Estimates, from a fitted model

tetragonal SiTe0.1S1.9 (I-42d) (RT): ML-estimated lattice constant c = 10.21 Å